Surrogate-model predictions for possibly hypothetical materials (not calculations).

HfTe$_{3}$(001) slab [P2$_{1}$/m]; ML-rev-vdW-DF2; work function 5.03 eV
Al/H-terminated diamond (110) Schottky junction; ML-r²SCAN with HSE06 band edges (remark: this method failed a lab check); electron barrier 4.91 eV
bilayer ScAgP2Se6; ML-r²SCAN+rVV10 (remark: this method failed a lab check); work of separation 0.253 J/m²
film of PtCoO$_{2}$ (0001) [R$\bar{3}$m] on LaBr$_{3}$ (10$\bar{1}$0) [P6$_{3}$/m]; ML-r²SCAN+rVV10 with HSE06 band edges (remark: this method failed a lab check); electron barrier 1.88 eV